Estimated by a model fitted to DFT

1. P-3m1 ZrTe2(0001) on F-43m NdPdBi(100): ML-predicted r²SCAN+rVV10 (remark: this method failed a lab check: work of separation) ideal work of separation 0.8 J/m^2